{"formula": "LiNi10GeW9N3", "sg": "P4mm", "xc": "ML-DFT (r2SCAN)", "shear-wave speed cs [km s⁻¹]": 2.97}